Approximate values from a learned model for possibly hypothetical materials.

| Crystal | Symmetry | Functional | Surface energy [J/m2] |
|---|---|---|---|
| (1 1 0)-oriented YGe3 surface | I4/mmm | ML-r²SCAN | 0.75 |